Estimated by a model fitted to DFT

* C2/m Ni3Sn4(001) on P-3m1 SiTe2(0001): ML-r2SCAN+rVV10 ideal work of separation 0.99 J/m^2
* Pnma HfSi(001) on I4/mcm Fe2B(001): ML-r2SCAN+rVV10 ideal work of separation 3.82 J/m^2
* Pnma MoO3(100) on Pna21 CdP2(100): ML-r2SCAN+rVV10 ideal work of separation 0.7 J/m^2
* Pmmn TaNi3(010) on Cmcm Zr3AlN(010): ML-r2SCAN+rVV10 ideal work of separation 5.15 J/m^2
* P6422 TaSi2(10-11) grown on Fm-3m Co2FeAl(111): ML-r2SCAN+rVV10 ideal work of separation 4.88 J/m^2
* P63/mmc Zr(10-10) grown on I4/mmm HfH2(101): ML-r2SCAN+rVV10 ideal work of separation 2.88 J/m^2
* P21/c Pt5Se4(001) on I4/mmm In(101): ML-r2SCAN+rVV10 ideal work of separation 1.34 J/m^2
* Pbcn Mo2C(101) on Pm-3n V3Sb(111): ML-r2SCAN+rVV10 ideal work of separation 5.18 J/m^2